Estimated by a model fitted to DFT

Fm-3m RbH(110) on Fddd Sc2Te3(001) by surrogate r2SCAN+rVV10 → separation work 0.9 J m⁻²